Task: estimate the ML-r²SCAN result for CaLaTl₃S₇ [P2₁, no. 4].
Answer: bulk modulus 36.8 GPa

Task: estimate the ML model of the study of a defect (r2SCAN+rVV10, against HSE06's band edges) result for Ca-site Pa (PaCa) in SrCa₂PbSe₄ [P4/mmm, no. 123] (remark: further charges may be stable).
Answer: defect's formation energy in mid-gap, under the growth that favours it 0.18 eV

Q: What does ML-r2SCAN+rVV10 give for a film of Ti₃Ge(110) (I4̄) on BaF₂(110) (Fm3̄m) (remark: this method failed a lab check)?
A: The work of separation is 0.96 J/m².

Q: What does ML-r²SCAN give for HfO₂ with a SnRh overlayer (remark: a learned potential made the glass; this method failed a lab check)?
A: The effective work function is 4.39 eV.

Task: estimate the ML-HSE06 result for a H interstitial (Hᵢ) in Cu₃NbTe₄ [P4̄3m, no. 215] (remark: further charges may be stable).
Answer: transition level above valence band (0/-1) 0.86 eV

Task: estimate the ML-r²SCAN result for NaInSb₄ [Pnma, no. 62].
Answer: shear modulus 12.7 GPa

Q: What does ML-r2SCAN+D3 give for a-Si₁₂Sb₁₅Se₈Te₆₅ (remark: a learned potential made the glass)?
A: The formation energy is 0.00 eV/atom.

Task: estimate the ML-r²SCAN result for Ta₅Ni [P2/c, no. 13].
Answer: shear modulus 67 GPa

Q: What does ML-HSE06 give for a-Sb₂₅Te₇₅ (remark: a learned potential made the glass)?
A: The estimated gap without tail states is 1.07 eV.

Q: What does ML-r2SCAN+rVV10 give for SnPb₇Se₁₄S₂ [Pa3̄, no. 205]?
A: The shear modulus is 12.7 GPa.

Q: What does ML-r²SCAN give for Os-doped Pd at 600 K?
A: The free energy of segregation to grain boundaries is -0.19 eV.

Q: What does ML-HSEsol give for YbV₃F₆ [P1̄, no. 2]?
A: The estimated band gap is 1.46 eV.

Q: What does ML-r²SCAN give for Ba₂CaZrH₂O₄ [P4/mbm, no. 127]?
A: The mean electron effective mass is 0.88 electron masses.

Q: What does ML-r²SCAN give for the (110) surface plane of Ca₄MgInNi₆ [C2/c, no. 15]?
A: The surface energy is 1.08 J/m².

Q: What does ML-r2SCAN+U give for Ni₇GeN₆O₂₄ [P2₁/c, no. 14]?
A: The shear modulus is 43.4 GPa.

Task: estimate the ML-PBEsol result for Ni₂Sb₃ [P4/mmm, no. 123].
Answer: formation energy -0.18 eV per atom